Estimates for ideal, clean interfaces

estimated r2SCAN+rVV10 predicts that ZrW2(111) deposited on ScRh3(111) has a work of separation W_sep of 5.35 J m-2. estimated r2SCAN+rVV10 predicts that Sb2Te(0001) deposited on Er2O2Se(0001) (remark: this method failed a lab check: work of separation) has a work of separation W_sep of 0.32 J m-2. estimated r2SCAN+rVV10 gives V2B3(010) deposited on Ge4As2Te7(0001) (remark: this method failed a lab check: work of separation) a work of separation W_sep of 2.35 J m-2. estimated r2SCAN+rVV10 predicts that YB12(110) deposited on Cs2PtCl6(110) (remark: this method failed a lab check: work of separation) has a work of separation W_sep of 1.31 J m-2.